Surrogate-model predictions

At the surrogate HSE06 level, Nb at an In site next to a Si_Ga substitution in In0.5Ga0.5As, with In and Ga in alternate (001) planes (the real alloy is mostly random) shows a complex binding energy, Nb_In(0) + Si_Ga(+1) → Nb_In–Si_Ga(+1) of 0.03 eV.
According to surrogate HSE06, the 1NN complex of the C_i defect with Si substituting for Zr in monoclinic ZrO2 (space group P21/c) (remark: shallow levels aren't counted) has a E(+2/+1) − E_VBM of 3.12 eV.
According to ML-predicted HSE06, a complex of C replacing Si and a vanadium interstitial in α-quartz SiO₂ (remark: shallow levels aren't counted) has an ε(+/2+) − Ev of 3.14 eV.
According to estimated r2SCAN, vacancy-mediated B_Si (V_Si partner) in charge state +1 in Si (space group Fd-3m) (diamond-cubic) has a migration barrier of 2.15 eV.
At the ML-predicted HSE06 level, a nearest-neighbor pair of titanium in place of one indium atom and arsenic on the oxygen site in crystalline InGaZnO4, with Ga and Zn ordered in rows shows an association energy for As_O(+5) + Ti_In(+1) → As_O–Ti_In(+6) of -1.09 eV.
At the ML-HSE06 level, interstitial Fe next to interstitial Mn in quartz-type GeO2 (remark: shallow levels aren't counted) shows a transition level for +4/+3 relative to the VBM of 1.02 eV.
According to surrogate HSE06, silicon in place of one nitrogen atom paired with a V_Ga vacancy in wurtzite GaN (remark: shallow levels aren't counted) has a +3/+2 thermodynamic level (from VBM) of 1.1 eV.
According to surrogate HSE06, one Mn atom in an interstitial position immediately neighbouring In substituting for Ga in zinc-blende GaAs has a complex binding energy, In_Ga(0) + Mn_i(+2) → In_Ga–Mn_i(+2) of 0.05 eV.
According to estimated HSE06, a complex of I occupying one N site and Se on the N sublattice at nearest-neighbour separation in orthorhombic Si2N2O (remark: shallow levels aren't counted) has a +3/+1 charge-state transition energy above the VBM of 2.86 eV.
At the ML-HSE06 level, a Be_Ga substitution next to a Li atom at an interstitial site in zinc-blende GaP shows a binding energy for all-neutral constituents of 2.74 eV.
According to estimated HSE06, N on O's site next to N on O's site in monoclinic HfO2 (space group P21/c) has a complex binding energy for total charge +1 of 2.34 eV.
According to ML-HSE06, the nearest-neighbour configuration of Sn substituting for Si and an extra H atom between lattice sites in β-Si3N4 has a pair binding energy at total charge -3 of -0.71 eV.
At the ML-r2SCAN level, vacancy-mediated Be_Ta (V_Ta partner) in Ta (bcc) shows an energy barrier for diffusion (excluding formation) of 0.95 eV.
At the ML-estimated hybrid DFT (HSE06) level, vanadium migration by the interstitial mechanism in SiC (space group P63mc) (4H, charge 0) shows a migration barrier of 2.72 eV.
At the ML-predicted HSE06 level, the 1NN complex of a single C atom replacing S with H at an interstitial site in sphalerite (ZnS) shows a binding energy (positive if they attract) (C_S(-2) + H_i(+1) → C_S–H_i(-1)) of 2.84 eV.
According to estimated HSE06, a single Nb atom replacing Sn next to the Sn interstitial in cassiterite (SnO2) has a binding energy (positive if they attract) (Fermi level at mid-gap) of -0.95 eV.
At the ML-estimated HSE06 level, a complex of In substituting for Ga and a Mn atom at an interstitial site in monoclinic Ga2O3 (remark: shallow levels aren't counted) shows a transition level above valence band (+2/+1) of 2.59 eV.
According to estimated HSE06, an interstitial Na atom with the Zr_i defect as its nearest neighbour in zircon, ZrSiO4 has a defect-pair binding energy for Na_i(+1) + Zr_i(+2) → Na_i–Zr_i(+3) of -0.36 eV.
At the ML-estimated HSE06 level, a nearest-neighbor pair of substitutional Si on the In sublattice and a Lu_In substitution in ZB InP shows a binding energy (positive if they attract) (Fermi level at mid-gap) of 0.04 eV.
At the ML-predicted r2SCAN level, Sn interstitial in the 0 charge state in zinc-blende AlAs shows a rate-limiting migration barrier of 1.15 eV.
At the ML-estimated HSE06 level, the Cd_Ge substitutional defect paired with Sn occupying one Ge site at nearest-neighbour distance in germanium (remark: shallow levels aren't counted) shows a transition level below conduction band (-1/-2) of 0.55 eV.
At the ML-estimated HSE06 level, a Si_Mo substitution paired with Si substituting for S in 2H-MoS2 (space group P63/mmc) (remark: shallow levels aren't counted) shows a depth of the -1/-2 level below the CBM of 0.46 eV.
According to ML-r2SCAN, Al-site Ta with an adjacent Al vacancy with charge -1 in Al2O3 (space group R-3c) (corundum) has an energy barrier for diffusion (excluding formation) of 2.75 eV.
At the ML-predicted HSE06 level, the 1NN complex of a single B atom replacing Cd with an extra Cl atom between lattice sites in zinc-blende CdTe (space group F-43m) shows a binding energy (positive if they attract) (between neutral defects) of 1.56 eV.